Estimates, from a fitted model

For each compound: ML-estimated electron affinity EA [eV]; ML-estimated volume per atom [Å³ per atom]
BaSrCu$_2$S$_4$: 3.01 22
SrMo$_2$Se$_2$S$_3$: 4.16 21
FeBiS$_2$: 4.39 21
Zn$_{1.76}$Sn$_{0.24}$N$_2$: 3.85 11.6
Rb$_7$Pd$_2$Cl$_{15}$: 4.17 30
MgCdS2: 3.81 24
AuO: 6.03 14.4
Li2Ga2GeO6: 3.55 11.3
SnCuS$_2$: 3.89 21
InCl$_3$: 4.31 27
Cu$_2$GePbSe$_4$: 4.15 24
CH$_{5.94}$O$_{0.06}$NSnCl$_3$ (Pc, no. 7): 3.39 14.8
BaCu$_2$GeO$_{3.2}$Se$_{0.8}$: 2.72 16.2
Zn2.85Cd0.15P2: 3.58 18.7
SnH6NCl3O: 2.80 14.3
Ti$_{0.9642}$Fe$_{0.0507}$S$_2$: 5.74 19.0
CsSb$_2$Br$_7$: 3.47 36
Ca3W2N6: 2.44 14.5
RbCr$_3$In$_2$Cu$_2$O$_{12}$: 4.44 14.1
Tb$_{0.9}$Pr$_{0.1}$I$_3$: 3.37 41
AsCuS2: 3.78 19.1
ZrAlH$_6$I$_3$N: 3.22 21
InCH$_5$Br$_3$N$_2$: 3.47 16.9
K$_4$Hf$_3$Br$_{14}$: 3.13 33
CH$_6$NGeCl$_3$: 2.88 14.3
CuHg$_3$C$_6$N$_6$Cl$_2$O$_6$: 4.40 16.8
Cs$_4$CdP$_2$: 1.39 43
Cs0.9Na0.1F (Fm-3m): -0.86 26
BrO$_2$: 4.31 16.9
Li0.95Zn0.05Si1.95Ga0.05N3: 1.16 9.9
CsNdBeCoSe$_4$: 2.83 27
CaAg2SnS4: 4.36 23